Machine-learning estimates for possibly hypothetical materials (not first-principles results)

We ran ML-r2SCAN meta-GGA on the O-terminated diamond(001)–titanium disilicide interface and found that its interfacial energy is -3.87 J m⁻².
We ran ML-r2SCAN meta-GGA on the gallium nitride (101̄0)–Zr₅Si₃ interface and found that its interfacial energy is 0.70 J m⁻².
When the InGaAs₂(110)–TaSn₂ interface is calculated with ML-r2SCAN meta-GGA, the interfacial energy is 0.80 J m⁻².
We ran ML-r2SCAN meta-GGA on the SiGe(110)–PtSn interface and found that its interfacial energy is 0.49 J m⁻².
When the InGaAs₂(001)–LaGa₂ interface is calculated with ML-r2SCAN meta-GGA, the interfacial energy is -0.08 J m⁻².
When the F-terminated diamond(001)–Fe₃Ge interface is calculated with ML-r2SCAN meta-GGA, the interfacial energy is -1.60 J m⁻².
We ran ML-r2SCAN meta-GGA on the O-terminated diamond(001)–palladium hydride interface and found that its interfacial energy is -2.23 J m⁻².
When the gallium nitride (0001)–bismuth interface is calculated with ML-r2SCAN meta-GGA, the interfacial energy is 1.40 J m⁻².
When Pd5In3 on BAs(001) is calculated with ML-r2SCAN meta-GGA, the interfacial energy is 0.76 J m⁻².
When the beryllium telluride (110)–ScGa₂ interface is calculated with ML-r2SCAN meta-GGA, the interfacial energy is 0.30 J m⁻².
We ran ML-r2SCAN meta-GGA on the 3C-SiC(110)–NiZn interface and found that its interfacial energy is 2.04 J m⁻².
When the zinc oxide (0001̄)–Pd₃B interface is calculated with ML-r2SCAN meta-GGA, the interfacial energy is 1.19 J m⁻².
We ran ML-r2SCAN meta-GGA on Pd3B on ZnTe(110) and found that its interfacial energy is 0.60 J m⁻².
We ran ML-r2SCAN meta-GGA on the gallium nitride (101̄0)–scandium antimonide interface and found that its interfacial energy is 0.37 J m⁻².
When the silicon(001)–RhBi₂ interface, with interfacial Ag is calculated with ML-r2SCAN meta-GGA, the interfacial energy is 0.45 J m⁻².
When TiB on AlN(0001) is calculated with ML-r2SCAN meta-GGA, the interfacial energy is 2.18 J m⁻².